Values estimated by a neural network for real and hypothetical materials (not simulated directly):

ML-r2SCAN+rVV10 with HSE06 band edges run on Pmmn Ag3Sn(100) on R-3m KLaO2(10-14) (remark: this method failed a lab check) finished: n-SBH = 2.7 eV
ML-r2SCAN run on Sc3HfO4 [Cmmm], neutral O vacancy, O-rich finished: ΔE_f = 5.8 eV
ML-r2SCAN+rVV10 with HSE06 band edges run on TiN(001) on top of AlF3(10−10) finished: n-SBH = 1.8 eV
ML-r2SCAN run on amorphous Hf77As23 oxide (remark: a learned potential made the glass) finished: static dielectric constant ε_0 = 16
ML-HSE06 run on Sr5Nb4O15 [P-3m1], (10-10) surface, from the bulk band edges finished: ionization energy = 6.8 eV
ML-r2SCAN+rVV10 run on VNb2As(210) [Fm-3m] finished: work function Φ = 4.0 eV
an ML model of a learned potential run on amorphous silicon yttrium oxynitride (Si0.58Y0.42O0.933N0.572) finished: mass density = 3.9 g/cm3
ML-r2SCAN run on Ir3Sn3Ge4(100) [Im-3m] finished: work function Φ = 4.5 eV
ML-r2SCAN+rVV10 run on TeO [Pmn21] finished: electron band mass = 0.5 m0
ML-HSE06 run on Bi2GeS4 [Pnma], (100) surface, from the bulk band edges finished: ionization energy = 5.6 eV
ML-r2SCAN run on Mg2Ba3H(011) [Pc] finished: work function Φ = 2.4 eV
ML-HSE06+SOC run on InSb0.0625As0.9375–Al0.5In0.5As heterointerface on AlAs0.3125Sb0.6875(001) (remark: this method failed a lab check) finished: conduction band offset ΔE_c (positive if lower in InAs0.9375Sb0.0625) = 0.7 eV
ML-r2SCAN+rVV10 run on C2H6NI2 [P-1] finished: electron band mass = 1.5 m0
ML-HSE06 run on C6H8Sn2F6N4 [C2/c] finished: predicted bandgap energy = 4.5 eV
ML-r2SCAN run on PbTi3O7 [C2] finished: enthalpy of formation = -3.0 eV/atom
ML-r2SCAN+U run on W5FeO18(IO2) [Cm] finished: predicted bandgap energy = 1.3 eV